# Properties predicted by machine learning for real and hypothetical materials

Calculations on amorphous lanthanum lutetium silicon yttrium oxynitride (La0.51Lu0.22Si0.16Y0.11O1.053N0.351) with ML-DFT (r2SCAN) (remark: a learned potential made the glass) yield a dielectric constant κ (static) of 21.4.
Calculations on trigonal scandium tin selenide Sc6Sn5Se18 (space group No. 164) with ML-r2SCAN+rVV10 yield a shear modulus of 16.4 GPa.
Calculations on a La4Rh3 contact on ZnO (10-10) with ML-r2SCAN with HSE06 band edges (remark: this method failed a lab check) yield an n-type SBH of -0.29 eV.
Calculations on cubic Si7Sb (space group No. 225) with ML-DFT (r2SCAN) yield a resistivity ρ at 300 K of 29.2 micro-ohm cm.
With ML-DFT (r2SCAN), we obtain for hexagonal Sr3La9Y3Zn3Ag (space group No. 194) a bare plasma frequency ω_pl of 1.55 eV.
With ML-DFT (r2SCAN), we obtain for Mg2Cu (space group Fmmm) a shear modulus of 30.5 GPa.
With ML-r2SCAN+rVV10, we obtain for tetragonal barium cadmium sulfide BaCdS4 (space group No. 125) (remark: without LO-TO splitting) a highest Γ-point phonon frequency of 484 cm^-1.
Calculations on CuAlS2 (110) covered by V2AlC (0001) with ML-r2SCAN+rVV10 with HSE06 band edges (remark: this method failed a lab check) yield an n-type SBH of 1.10 eV.